Formula	Symmetry	Method	K0 [GPa]
AgV6O15	No. 8	ML-r2SCAN+U	79
Al4Cu3NiGe2	No. 42	ML-r²SCAN	118
LiTa3Sb4	P-3m1	ML-r²SCAN	73
TiGeRuO6	No. 20	ML-r²SCAN	249
BYO3	No. 12	ML-r²SCAN	162
Zr2Si3	No. 62	ML-r²SCAN	134
SiSn3Se8	No. 140	ML-r2SCAN+rVV10	30
TiNi2Pt3	No. 65	ML-r²SCAN	236
TbNi6BC	No. 107	ML-r²SCAN	196
TaPt2Ir2Pd2	No. 139	ML-r²SCAN	266
Si3O3(PO4)2	No. 1	ML-r2SCAN+rVV10	47
Ba9Mn4Ni3	No. 38	ML-r²SCAN	16